MgNb2O3(PO4)2 (P21) by ML-r2SCAN => highest zone-centre LO frequency 1225 cm-1
monoclinic Ca₃Co₂SeSO₁₂ (No. 8) by ML-r2SCAN+U shifted to the HSE06 gap => static refractive index n(0) 1.8